## Bi6TeO12 [Immm], temperature: 300
ML-r2SCAN+rVV10 results
κL (avg., isotopically pure, 300 K, r2SCAN-BTE): 1.82 W/(m K)

## Mg2NiO3 [Immm], 300 K
ML-r2SCAN+U results
isotopically pure lattice thermal conductivity: 36 W/(m K)